La6Sb6Pb5SO29 in C2/c; ML-HSE; electronic permittivity 4.38
tetragonal ordered Sr0.5Ca0.5 in P4/nmm, #129, (111)-oriented surface; ML-r²SCAN; surface energy 0.42 J/m2
RePd/amorphous HfO2 stack, with 2 interfacial O atoms per nm²; ML-r²SCAN (remark: a learned potential made the glass); unrelaxed work of separation 2.15 J/m²
monoclinic Mg6Pd3Ag in P2_1/m, #11, (201)-oriented surface; ML-r²SCAN; surface energy 1.03 J/m2
cubic BaCu3Zr4O12 in Im-3, #204; ML-r²SCAN; mean electron mass 5.1 m_e
rhombohedral TaAl4SnBi3O15 in R3m, #160; ML-GW (G0W0@r2SCAN); estimated band gap 4.90 eV
CuPd(110) on Al2O3(0001) (corundum structure); ML-r2SCAN+rVV10 with HSE06 band edges; electron barrier 5.46 eV
crystalline TaAlC2/amorphous Al2O3 stack; ML-r²SCAN (remark: a learned potential made the glass; this method failed a lab check); effective work function 4.31 eV